LiI(100)/Ca2SiO4(100) junction by ML-r2SCAN+rVV10 (remark: this method failed a lab check) → work of separation W_sep 0.74 J/m²
LuCoAs2 [#129], (112) surface by ML-r2SCAN → work function Φ 4.18 eV
TiTlS2O2 [#60] by ML-r2SCAN+rVV10 → conduction-band effective mass 1.74 m_e
Ga2Fe6Bi4TeS3 [Cm], neutral Ga vacancy, Ga-rich by ML-r2SCAN+rVV10 → formation enthalpy 1.09 eV